# A fitted model's guesses for real and hypothetical materials (not first-principles results)

[ML-r2SCAN+rVV10] SnGa₂CdSb₄ in I-4, tetragonal: average interband contribution to Im(ε) in the 800–2500 nm range = 6